Wherever a method is named below, the value is a machine-learned estimate of what it would give, not a calculation or measurement. Some random noise has been added.

Next is a defect pair of a vacancy on the selenium sublattice and lithium in an interstitial position in 2H-WSe2 (P63/mmc, #194), where ML-predicted HSE06 puts the E_bind for neutral defects (positive means attraction) at 1.32 eV.
Evaluating the association energy (neutral pair from neutral constituents, positive if bound) for the complex formed by Sc-site Mn and O-site Te in C-type Sc2O3 with ML-predicted HSE06 gives 1.6 eV.
The table lists the ML-predicted HSE06 binding energy E_b (neutral defects, energy released on pairing) for S substituting for O next to vanadium substituting for Ge in α-quartz germania as -0.1 eV.
The value we adopt for the ML-predicted HSE06 binding energy of a defect pair in 1L-MoSe2 with an empty Mo lattice site next to substitutional gold on the Mo site (remark: all defects neutral) is 1.4 eV.
With ML-predicted HSE06, the complex binding energy (neutral pair from neutral constituents, positive = bound) for Al on Si's site next to interstitial Cl in 4H-SiC (P63mc) is 1.5 eV.
The ML-predicted HSE06 functional places the binding energy of the complex (neutral defects, positive if bound) for Ti<sub>i</sub>–S<sub>i</sub> in beta-Ga<sub>2</sub>O<sub>3</sub> at 3.1 eV.
As for a pair made of Cd-site B and a Zn interstitial in zincblende CdTe (F4̄3m), the binding energy of the complex for neutral defects (energy released on pairing) with ML-predicted HSE06 comes out at about 1.37 eV.
ML-predicted HSE06 puts the E$_{b}$ for neutral pair from neutral constituents (energy cost of separating the pair) for the tungsten–gallium complex (W$_\text{i}$–Ga$_\text{La}$) in rhombohedral LaAlO$_{3}$ (No. 167) at about 4.9 eV.
For the product of a single nitrogen adatom falling into a vacancy on the Mo sublattice in 1L-MoS2, the complex binding energy (sum of the two neutral formation energies minus that of the neutral pair) expected from ML-predicted HSE06 is about 1.8 eV.
Using ML-predicted HSE06, we find that the binding energy (neutral pair relative to its separate neutral parts, positive if bound) for a defect pair in 1L-MoTe2 with iron occupying one Te site next to a single Te vacancy is 0.4 eV.
For a system consisting of a Br–Sb defect pair (Br_N–Sb_Al) in 2H-aluminium nitride, the ML-predicted HSE06 association energy (neutral defects, positive means attraction) is -0.36 eV.
